compound  method  remark  conduction band offset ΔE_c (positive if lower in KNbO3) [eV]
junction between KNbO3 and AgTaO3, coherently strained to (001)-oriented LaAl0.25Sc0.75O3  an ML model of a dielectric-dependent hybrid+SOC  this method failed a lab check  0.8